Compound, Space group, System, Theory, Remark, Result
cubic BaCo4Sb12, #204, "neutral Ba monovacancy, Ba-rich", ML-r2SCAN, -, energy of formation 3.4 eV
hexagonal LaTiSi3(10-10) surface, #194, -, ML-r2SCAN, -, surface energy per unit area 1.4 J/m2
tetragonal Ag2BeSnS4, #121, -, ML-r2SCAN, -, "average LTC at room temperature excluding isotope scattering, from r2SCAN Boltzmann transport calculations 1.4 W/m·K"
Si3O3N2, Ima2, Mn on Si's site, ML-r2SCAN+rVV10 with HSE06 band edges, further charges may be stable, ε(0/+1) − E_v 1.0 eV
Nb5Cr5Mo6, Cmmm, -, ML-r2SCAN, -, ω_p 5.0 eV
rhombohedral AuY, #166, -, ML-r2SCAN, -, ω_p 3.8 eV
Ti, P6/mmm, dilute Al solute, ML-r2SCAN, -, solution enthalpy referenced to the pure solute element -0.9 eV
Sr2CaMoO6, C2/m, -, ML-r2SCAN, -, bulk modulus B_0 127 GPa
"InxAl1−xSb (x = 0.1875)/In0.375Al0.1875Ga0.4375Sb heterojunction, pseudomorphic on InAs(001)", -, -, ML-HSE06 with spin–orbit coupling, this method failed a lab check, conduction-band edge of In0.375Al0.1875Ga0.4375Sb above that of In0.1875Al0.8125Sb -0.3 eV
tetragonal K4CdTeF4, #139, -, ML-GW (G₀W₀@HSE06), -, predicted VBM–CBM gap 3.2 eV
Na3Y2TiSe6, C2/m, -, ML-r2SCAN, -, electron effective mass 2.4 m_e
"amorphous gallium-antimony-selenium-sulfur (7 at.% Ga, 16 at.% Sb, 58 at.% Se and 19 at.% S)", -, -, ML-r2SCAN+D3, a learned potential made the glass, formation energy -0.1 eV/atom
orthorhombic Na2SrCa3O5, #38, -, ML-r2SCAN+rVV10, -, modulus of elasticity in shear 60 GPa
triclinic Ag2CdZn3Ga2S8, #1, Al substitutional on Zn, ML-HSE06, further charges may be stable, ε(0/+1) − E_v 2.7 eV
monoclinic ScSb3S6, #11, -, ML-HSE06, -, predicted VBM–CBM gap 1.4 eV
hexagonal LiGeSi2As3, #176, -, ML-r2SCAN+rVV10, -, valence-band hole effective mass 0.8 m_e
monoclinic C12H21NO3S(100) surface, #4, from the bulk band edges, ML-r2SCAN+rVV10, -, ionization potential (IP) 5.2 eV
film of CrN(100) on CuInO2(01-12), -, -, ML-r2SCAN+rVV10 with HSE06 band edges, -, valence-band edge of CrN above that of CuInO2 0.3 eV
orthorhombic NiZnS2, #33, S self-interstitial, ML-r2SCAN+rVV10 with HSE06 band edges, further charges may be stable, ε(0/+1) − E_v 0.5 eV
monoclinic Sr2Ag2O3, #9, -, ML-r2SCAN, -, r2SCAN high-frequency relative permittivity 4.6
hexagonal Fe3LaN3, #176, -, ML-HSE06, -, predicted VBM–CBM gap 0.1 eV
orthorhombic Ba2CaCrN4, #59, -, ML-r2SCAN, -, E_f -1.1 eV/atom
monoclinic La2Si2O7, #12, "Ca substitutional on La, at the chemical potential limit most favorable to the defect", ML-r2SCAN with HSE06 band edges, further charges may be stable, E_form (E_F at midgap) 0.0 eV
Ba3Sc/SiO2, -, -, ML-r2SCAN, a learned potential made the glass, work of adhesion W_ad for rigid separation 3.1 J/m2